{"formula": "Al₀.₆₈₇₅In₀.₃₁₂₅P/Al₀.₆₂₅In₀.₃₇₅As heterostructure, pseudomorphic on GaAs(001)", "xc": "ML-HSE06+SOC", "remark": "this method failed a lab check", "VBO (In₀.₃₁₂₅Al₀.₆₈₇₅P relative to In₀.₃₇₅Al₀.₆₂₅As) [eV]": -0.62}